Estimates from a network trained on simulations for materials that may not exist (not calculations):

Calculations on Al9Ga6Li4Pd [R-3m, no. 166] with ML-r²SCAN yield a K0 of 71 GPa.
Calculations on Fe7O12Si2 [C2/c, no. 15] with ML-r2SCAN+U yield a K0 of 166 GPa.
Calculations on Cr2O8PbTl2 [R-3m, no. 166] with ML-r2SCAN+U yield a K0 of 40.1 GPa.
Calculations on Fe3AgC [R-3m] with ML-r²SCAN yield a K0 of 164 GPa.
With ML-LDA, we obtain for MgIrAl2 [Fm-3m] a K0 of 151 GPa.
Calculations on Ag2N4S4Si4Zn [C2/c, no. 15] with ML-r²SCAN yield a K0 of 100 GPa.
Calculations on CrOsTa2 [Fm-3m, no. 225] with ML-r²SCAN yield a K0 of 278 GPa.
With ML-r2SCAN+rVV10, we obtain for C16H12GaClN2O4S [P-1, no. 2] a K0 of 14.5 GPa.
Calculations on BaBe3Ta2 [P63/mmc, no. 194] with ML-r²SCAN yield a K0 of 65 GPa.
Calculations on Hf2RuAu [P4/mmm] with ML-r²SCAN yield a K0 of 179 GPa.
Calculations on Tm3Ru2Ge2 [Pbcm] with ML-r²SCAN yield a K0 of 115 GPa.
Calculations on ordered Ba0.875Sr0.125 [Amm2, no. 38] with ML-r2SCAN+rVV10 yield a K0 of 9.3 GPa.
Calculations on Ag2RuSrZn4 [R-3m, no. 166] with ML-r²SCAN yield a K0 of 72 GPa.
With ML-r²SCAN, we obtain for Al2LiRh3Si8 [C2/c, no. 15] a K0 of 138 GPa.
With ML-r²SCAN, we obtain for Ge3Rh6Sc3Si2Tc10 [P-62m, no. 189] a K0 of 236 GPa.
With ML-r²SCAN, we obtain for LuNi2Sn2 [P4/mmm, no. 123] a K0 of 110 GPa.
With ML-r²SCAN, we obtain for Al3CrN4O8Zn8 [P1, no. 1] a K0 of 160 GPa.
With ML-r²SCAN, we obtain for Ge3I18Sn15V6Zn7 [P2221, no. 17] a K0 of 21.5 GPa.
With ML-r²SCAN, we obtain for Hf3PbSe2Te8 [P-6m2, no. 187] a K0 of 21.2 GPa.
With ML-r2SCAN+rVV10, we obtain for C10H14N2O8P2Mg2 [P21/c, no. 14] a K0 of 28.3 GPa.
With ML-r2SCAN+rVV10, we obtain for C11H16N4O2S [P-1] a K0 of 13.3 GPa.
With ML-r²SCAN, we obtain for Ag3Mg4Tl [P4/mmm, no. 123] a K0 of 60 GPa.
Calculations on AlCsHgSe3 [C2/c, no. 15] with ML-r²SCAN yield a K0 of 22.0 GPa.
With ML-r²SCAN, we obtain for Mg2Ti3 [P4/nmm, no. 129] a K0 of 68 GPa.
Calculations on Cr4Cu3Li9O20Ti3 [C2/m, no. 12] with ML-r2SCAN+U+rVV10 yield a K0 of 136 GPa.
Calculations on As14S3Tb15Zr4 [Cmc21, no. 36] with ML-r²SCAN yield a K0 of 91 GPa.
With ML-r²SCAN, we obtain for C4La4Zr [R-3m, no. 166] a K0 of 74 GPa.
With ML-r2SCAN+rVV10, we obtain for InSiTe [R-3m, no. 166] a K0 of 31.8 GPa.
Calculations on Ca8TiSi8Mo4N3 [Cmmm] with ML-r²SCAN yield a K0 of 91 GPa.
Calculations on TiCoZnAl [F-43m] with ML-r²SCAN yield a K0 of 143 GPa.
Calculations on Ca3Ti2CdO8 [P-4m2] with ML-r²SCAN yield a K0 of 136 GPa.
With ML-PBEsol, we obtain for AuNiTi2 [I4/mmm, no. 139] a K0 of 171 GPa.